Rough figures, taken from calculations and perturbed at random

compound & symmetry & case & method & remark & result \\
\hline
alpha-Al2O3 & - & Ge on Al's site next to La on Al's site & approximate HSE06 & - & binding energy of the pair in charge state +2 -0.12 eV \\
rock-salt ZrN & - & interstitial He & approximate r2SCAN & - & hopping barrier for long-range diffusion (in all three dimensions) 0.79 eV \\
Cu2O & - & interstitially diffusing Ni with charge +1, cuprite, unpaired electrons: 1 & approximate HSE06 & - & migration barrier (in all three dimensions) 0.47 eV \\
wurtzite AlN & P63mc & nearest-neighbor pair of sulfur at a nitrogen site and oxygen at a nitrogen site & approximate HSE06 & at or just beyond a band edge in HSE06 & ε(0/-1) − E_V 5.62 eV \\
ZrSiO4 & I41/amd & interstitial P atoms in charge state +5, zircon-type & approximate r2SCAN & r2SCAN's barrier changed by -0.30 eV from the smaller supercell to the larger, so it may not be converged in the cell's size; In r2SCAN a form with the displaced host atom further from the guest, or the host further rearranged, lies up to 0.6 eV below the lowest compact form & migration enthalpy (along [0 0 1]) 1.31 eV \\
bixbyite In2O3 & - & 1NN complex of the C-on-O substitution with the Mo_In substitutional defect & approximate HSE06 & C_O–Mo_In(+6) has rearranged away from the named sites; C_O–Mo_In(+6) may not be converged; the host may rearrange around C_O–Mo_In(+6); a level of C_O–Mo_In may be missing & transition level above valence band (+6/+3) 1.21 eV \\
SiC & F-43m & interstitial S atom, q = 0, 3C & approximate r2SCAN & r2SCAN's barrier changed by +0.32 eV from the smaller supercell to the larger, so it may not be converged in the cell's size & migration barrier (in all three dimensions) 1.55 eV \\
monoclinic ZrO2 & - & C_O-Ta_Zr complex & approximate HSE06 & the host may rearrange around C_O–Ta_Zr(+7); C_O–Ta_Zr(+7) may not be converged & location of ε(+7/+5) above the valence band edge 2.67 eV \\
β-Si3N4 & - & substitutional C on the Si site next to a single C atom replacing Si & approximate HSE06 & C_Si–C_Si(-4) may not be converged & -2/-4 thermodynamic level (from VBM) 4.04 eV \\
alpha-SnO & - & nearest-neighbor pair of a hydrogen atom at an interstitial site and a hydrogen interstitial & approximate HSE06 & - & binding energy (positive if they attract) (between neutral defects) 1.24 eV \\
α-quartz SiO2 & - & nearest-neighbor pair of interstitial K and Sn substituting for Si & approximate HSE06 & the host may rearrange around Sn_Si–K_i(-1) & ε(+1/-1) − E_V 4.17 eV \\
wurtzite ZnO & P63mc & single Zn vacancy in the first coordination shell of the H_i defect & approximate HSE06 & - & +1/0 charge-state transition energy above the VBM 0.37 eV \\